cubic ScPd3(111) on normal spinel MgIn2S4(100) was studied in ML-r2SCAN+rVV10 with HSE06 band edges (remark: this method failed a lab check), where its Schottky barrier to the conduction band equals 0.35 eV.
Within ML-r2SCAN with HSE06 band edges, VRh/Ge(001) (remark: this method failed a lab check) is found to have a Schottky barrier to the conduction band of 0.57 eV.